# A fitted model's guesses for materials that may not exist (not simulated directly)

Sn3(AsO4)F3 (space group R3), neutral F vacancy, F-rich / ML-DFT-r2SCAN / E_form: 4.13 eV
rhombohedral Al4 Ge2 Ni1 Y1 (space group R-3m), neutral Ni-site vacancy (VNi), under nickel-rich conditions / ML-DFT-r2SCAN / E_form: 2.90 eV